| Crystal | Symmetry | System | Functional | Close anti-site pair energy [eV] |
|---|---|---|---|---|
| MoCoPt | Pnma, #62 | Co–Mo antisite pair, charge: 0 | ML-DFT-r2SCAN | 1.02 |
| Pt3Sr | P63/mmc, #194 | Sr–Pt antisite pair, charge: 0 | ML-DFT-r2SCAN | 3.53 |
| SiRu7 | P-6m2 | Si and Ru on each other's sites, charge: 0 | ML-DFT-r2SCAN | 0.40 |
| lutetium orthoborate | C2/c, #15 | B–Lu antisite pair, charge: 0 | ML-DFT-r2SCAN | 5.50 |
| ordered In0.875Ga0.125N | F-43m, #216 | Ga–In antisite pair, charge: 0 | ML-r2SCAN+rVV10 | -0.38 |
| Mg2Al2Ni9Ir9Au2 | P4mm, #99 | Mg–Ni antisite pair, charge: 0 | ML-DFT-r2SCAN | 0.09 |
| CaAl2Si2 | I4/mmm | Al and Si on each other's sites, charge: 0 | ML-DFT-r2SCAN | 1.29 |
| Fe7Ga6 | R-3m, #166 | Ga–Fe antisite pair, charge: 0 | ML-DFT-r2SCAN | 0.76 |